Surrogate-model predictions for possibly hypothetical materials:

ML-r2SCAN gives 35Al2O3·31.7Y2O3·33.3SiO2 glass (remark: a learned potential made the glass) a static dielectric constant of 11.1.